Rough figures, taken from calculations and perturbed at random.

Property: pair binding energy for p-type limit, EF = Ev (energy cost of separating the pair); system: the V_{O}–Cu_{Zn} center in OZn; approximate hybrid DFT (HSE06) value: 0.56 eV.
As for the N_{O}–Hf_{Ge} center in α-quartz GeO2 (remark: the host may rearrange around Hf_Ge–N_O(+2); the host may rearrange around N_O(+2)), the pair binding energy for Fermi level at the host's own trapped hole's level (energy cost of separating the pair) with approximate hybrid DFT (HSE06) comes out at 0.62 eV.
Approximate hybrid DFT (HSE06) pair binding energy for (N_{C}–N_{i})^{2+} formed from N_{C}^{+} + N_{i}^{+} (energy cost of separating the pair) for N on C's site next to interstitial N in 4H-SiC (P63mc) (remark: N_i can rearrange into a lower defect): about -0.5 eV.
As for the F_{O}–Al_{Hf} center in o-HfO2 (Pca21), the pair binding energy for (Al_{Hf}–F_{O})^{0} formed from Al_{Hf}^{-} + F_{O}^{+} (energy cost of separating the pair) with approximate PBE0 comes out at about 0.7 eV.
For the pair binding energy for (Ti_{Hf}–H_{i})^{3-} formed from Ti_{Hf}^{2-} + H_{i}^{-} (energy cost of separating the pair) for the H_{i}–Ti_{Hf} center in polar orthorhombic HfO2 (Pca21), the approximate PBE0 value is 0.15 eV.
For a system consisting of the Zr_{Al}–Zr_{Al} center in AlN, the approximate DFT (r2SCAN) pair binding energy for (Zr_{Al}–Zr_{Al})^{2+} formed from Zr_{Al}^{+} + Zr_{Al}^{+} (energy cost of separating the pair) is -0.37 eV.
The approximate PBE0 functional places the pair binding energy for (P_{Si}–V_{O})^{-} formed from P_{Si}^{-} + V_{O}^{0} (energy cost of separating the pair) for P on Si's site next to a vacancy of O in α-quartz SiO2 (P3221) at 1.48 eV.
With approximate hybrid DFT (HSE06), the pair binding energy for (As_{Si}–C_{Si})^{+} formed from As_{Si}^{+} + C_{Si}^{0} (energy cost of separating the pair) for the C_{Si}–As_{Si} center in Si is -0.37 eV.
